Predictions of a model fitted to DFT for materials that may not exist (not calculations):

[ML-r²SCAN+U] ordered MnZn1.75Cd0.25SnO6 [P-1, No. 2]: formation energy = -1.77 eV/atom
[ML-r²SCAN+U+rVV10] VCoMg6O8 [P4/mmm, No. 123]: formation energy = -2.73 eV/atom
[ML-r2SCAN] RhAg2Y4Ce2 [Fd-3m, No. 227]: formation energy = -0.30 eV/atom
[ML-r2SCAN] Ag2Nb6Ti6Zr3LiS12 [R-3, No. 148]: formation energy = -1.23 eV/atom
[ML-r2SCAN] ordered In1.2Al0.8O3 [C2/m, No. 12]: formation energy = -2.36 eV/atom
[ML-r²SCAN+rVV10] Zn2CuPb6 [P-6m2]: formation energy = 0.12 eV/atom
[ML-r2SCAN] AgBa3F7 [Cmcm, No. 63]: formation energy = -3.55 eV/atom
[ML-r2SCAN] Pd9Zr2Sb [P4/mmm, No. 123]: formation energy = -0.67 eV/atom
[ML-r2SCAN] Na2HfTiCl6F2 [I-4m2]: formation energy = -2.46 eV/atom
[ML-r2SCAN] CaSrBaP2 [Cmc2_1, No. 36]: formation energy = -1.29 eV/atom
[ML-r2SCAN] SnPdSe [Pca2_1, No. 29]: formation energy = -0.52 eV/atom
[ML-B3LYP] Rb2Ni3Se4 [Fddd]: formation energy = -0.80 eV/atom
[ML-r2SCAN] TiLiNaK2SiF12 [P-1, No. 2]: formation energy = -3.45 eV/atom
[ML-r2SCAN] SrCaAu4Sn2 [I-4m2]: formation energy = -0.59 eV/atom
[ML-r²SCAN+rVV10] CuRbCs4Sb2 [R-3m, No. 166]: formation energy = -0.48 eV/atom
[ML-r²SCAN+rVV10] SiPO2NF2 [I-4]: formation energy = -2.45 eV/atom
[ML-r²SCAN+rVV10] CsRbWO4 [P63/m]: formation energy = -2.38 eV/atom
[ML-r2SCAN] yttrium(III) phosphate (YPO4) [P-4m2, No. 115]: formation energy = -3.21 eV/atom
[ML-r2SCAN] IrIn2Cs14O7 [P1, No. 1]: formation energy = -1.07 eV/atom
[ML-r2SCAN] Bi3La4Te [I4/mmm, No. 139]: formation energy = -1.49 eV/atom
[ML-r²SCAN+rVV10] GaZn5C4N7 [P222_1, No. 17]: formation energy = -0.16 eV/atom
[ML-r²SCAN+rVV10] NbAgS3 [Cmc2_1, No. 36]: formation energy = -0.77 eV/atom
[ML-r2SCAN] Zr6C2ON3 [C2/m, No. 12]: formation energy = -1.80 eV/atom
[ML-r2SCAN] Ga2Pd5Sr [Immm, No. 71]: formation energy = -0.65 eV/atom